Surrogate-model predictions

According to ML-predicted r²SCAN+rVV10, P63/mmc Ti2AlN(10-10) on C2/m SrBi2O4(100) (remark: this method failed a lab check: work of separation) has a work of separation per unit area of 0.73 J m-2.
At the ML-predicted r²SCAN+rVV10 level, TaMoN(001) on top of BaS3(001) (remark: this method failed a lab check: work of separation) shows a work of separation per unit area of 1.01 J m-2.